A fitted model's guesses for known or invented materials (not calculations):

ML-r2SCAN+rVV10 run on glassy Zr0.93Hf0.07O1.77N0.15 (remark: a learned potential made the glass) finished: formation energy = -3.49 eV/atom
ML-r2SCAN+rVV10 run on glassy Mo9Si47C21N23 (at.%, mass density 2.011 g cm⁻³) (remark: a learned potential made the glass) finished: formation energy = -0.14 eV/atom
ML-r2SCAN+rVV10 run on amorphous Ca46Si32Al22 oxide (remark: a learned potential made the glass) finished: formation energy = -3.25 eV/atom
ML-r2SCAN+rVV10 run on glassy As15Te21Se57S7 (at.%) (remark: a learned potential made the glass) finished: formation energy = 0.06 eV/atom
ML-r2SCAN+rVV10 run on glassy Bi2O3–Y2O3 (75 mol% Bi2O3, 25 mol% Y2O3) (remark: a learned potential made the glass) finished: formation energy = -1.91 eV/atom
ML-r2SCAN+rVV10 run on glassy (TeO2)0.83(Nb2O5)0.17 (remark: a learned potential made the glass) finished: formation energy = -1.65 eV/atom
ML-r2SCAN+rVV10 run on glassy (P2O5)0.57(Al2O3)0.21(Y2O3)0.12(La2O3)0.1 (remark: a learned potential made the glass) finished: formation energy = -2.94 eV/atom
ML-r2SCAN+rVV10 run on amorphous Ge47Si18P21Se14 (remark: a learned potential made the glass) finished: formation energy = 0.04 eV/atom
ML-r²SCAN run on melt-quenched amorphous Ta32Ni28Hf26Zr14 (at.%) (remark: a learned potential made the glass) finished: formation energy = -0.06 eV/atom
ML-r2SCAN+rVV10 run on amorphous P36Al35Mo29 oxide (remark: a learned potential made the glass) finished: formation energy = -2.63 eV/atom
ML-r2SCAN+rVV10 run on glassy Si74N14H12 (mass density 2.361 g cm⁻³) (remark: a learned potential made the glass) finished: formation energy = -0.01 eV/atom
ML-r2SCAN+rVV10 run on glassy La15Ge10Sb7Te68 (at.%) (remark: a learned potential made the glass) finished: formation energy = -0.32 eV/atom
ML-r2SCAN+rVV10 run on glassy (SnO2)0.805(In2O3)0.121(Ga2O3)0.029(ZnO)0.046 (remark: a learned potential made the glass) finished: formation energy = -1.76 eV/atom
ML-r2SCAN+rVV10 run on glassy Ge43Te27Se30 (at.%) (remark: a learned potential made the glass) finished: formation energy = -0.05 eV/atom
ML-r2SCAN+rVV10 run on glassy Ag31Ge4Sb4Se61 (at.%) (remark: a learned potential made the glass) finished: formation energy = -0.05 eV/atom
ML-r2SCAN+rVV10 run on amorphous Al59Si36Hf5 oxide (remark: a learned potential made the glass) finished: formation energy = -3.12 eV/atom
ML-r2SCAN+rVV10 run on glassy Si64B36 (mass density 2.462 g cm⁻³) (remark: a learned potential made the glass) finished: formation energy = 0.31 eV/atom
ML-r2SCAN+rVV10 run on glassy In2O3–ZnO–Ga2O3 (43.8 mol% In2O3, 46.2 mol% ZnO, 10 mol% Ga2O3) (remark: a learned potential made the glass) finished: formation energy = -1.74 eV/atom
ML-r2SCAN+rVV10 run on glassy B26C48N26 (at.%, mass density 3.534 g cm⁻³) (remark: a learned potential made the glass) finished: formation energy = 0.09 eV/atom
ML-r²SCAN run on amorphous Fe61B20La19 (remark: a learned potential made the glass) finished: formation energy = 0.07 eV/atom
ML-r2SCAN+rVV10 run on glassy In13Ge19S68 (at.%) (remark: a learned potential made the glass) finished: formation energy = -0.34 eV/atom
ML-r2SCAN+rVV10 run on amorphous As14S84Se2 (remark: a learned potential made the glass) finished: formation energy = 0.05 eV/atom
ML-r2SCAN+rVV10 run on melt-quenched amorphous Nb73As27 (at.%) (remark: a learned potential made the glass) finished: formation energy = -0.37 eV/atom
ML-r2SCAN+rVV10 run on glassy H57Si24C19 (mass density 2.255 g cm⁻³) (remark: a learned potential made the glass) finished: formation energy = 0.05 eV/atom